These calculated values have been blurred a little, so none is exact.

For the (2-/3-) triple acceptor level above the valence band for the (Ti(Si) + H(i)) complex in β-Si3N4 (remark: some electrons of Ti_Si–H_i(-3) may be the host's own), the approximate HSE06 hybrid DFT value is 5.6 eV.
Method: approximate r2SCAN+rVV10 with HSE06 band edges; property: ΔEv (bottom layer relative to the top layer); structure: CaI2 on PtSe2 (remark: this method failed a lab check: barrier for holes); value: 0.88 eV.
Approximate r2SCAN+rVV10 with HSE06 band edges | the PuBr3-type dysprosium chloride (010)/tetragonal lead titanate (100) heterojunction (remark: 4f levels left out) | ΔEc (film relative to the substrate) | about -0.45 eV
Method: approximate r2SCAN with HSE06 band edges; property: electron Schottky barrier; structure: the NbIr/diamond(100) contact (remark: this method failed its lab check); value: about 3.98 eV.
The entry for the (V(Te) + V(Te)) complex in zinc-blende CdTe records the approximate HSE06 hybrid DFT metastable (+/0) donor level below the conduction band as 0.81 eV.
Within approximate HSE06 hybrid DFT, the (-/2-) double acceptor level above the valence band for the (Ga(Si) + Ga(Si)) complex in α-quartz SiO2 (P3221, No. 154) comes to 3.08 eV.
We consider diffusion of interstitial B in C (Fd-3m, No. 227, diamond-cubic, q=+1), for which the approximate HSE06 hybrid DFT energy barrier for three-dimensional migration is about 0.49 eV.
[approximate HSE06 (Ansatz, unrelaxed)] The segregation energy relative to the bulk for the P-doped a-Ti0.33(Si,Ge)0.67/Si0.5Ge0.5 contact stack (sample 3, dopant substituted for Ge at site 3 of the amorphous film, local environment of 4 Ti and 2 Si) is about -0.96 eV.
Approximate r2SCAN+rVV10 with HSE06 band edges predicts the ΔEc (top layer relative to the bottom layer) for Mo0.5W0.5S2 on HfS2 to be 1.07 eV.
For the association energy ((C(O)–Cl(O)) (q = -1) from C(O) (q = -2) + Cl(O) (q = +1), isolated defects minus complex) of the (C(O) + Cl(O)) complex in β-Ga2O3 (C2/m, No. 12), approximate HSE06 hybrid DFT yields 1.03 eV.
At the approximate r2SCAN+rVV10 with HSE06 band edges level, the ΔEc (film relative to the substrate) for F-43m GaN(110) on F-43m YNiSb(110) is about 1.01 eV.
The approximate r2SCAN+rVV10 with HSE06 band edges ΔEv (film relative to the substrate) for the chalcopyrite zinc tin antimonide (100)/tetragonal AlGaAs2(001) [zincblende (100)] heterojunction is about 1.10 eV.
Based on approximate HSE06 hybrid DFT, the site-energy difference ΔE (AlN interior − GaN interior) for the AlN/GaN(0001) heterostructure with an interfacial N atom replaced by Te (incorporated dose: 2.85x10^14 at/cm2) is estimated at about 1.20 eV.
Property: solute segregation energy at the strongest trapping site; system: Ge dissolved in Al at 850 K; approximate r2SCAN meta-GGA value: about -0.2 eV.
